# Properties predicted by machine learning for real and hypothetical materials

According to ML-DFT (r2SCAN), monoclinic K3Mg2SbO6 (C2/m) has an optical anisotropy Δn of 0.066.
According to ML-DFT (r2SCAN), orthorhombic GdHTe (Pnma) has a cohesive energy of 4.16 eV/atom.
According to ML-DFT (r2SCAN), tetragonal Ca4Sb2O (I4/mmm) has a c-axis electron effective mass of 0.81 m_0.
According to ML-HSE06 + SOC, the SiGe (Ge content 37.5%)/SiGe (Ge content 93.75%) heterojunction, pseudomorphic on Sn0.875Ge0.125(001) has a predicted energy gap of Si0.0625Ge0.9375 of 0.108 eV.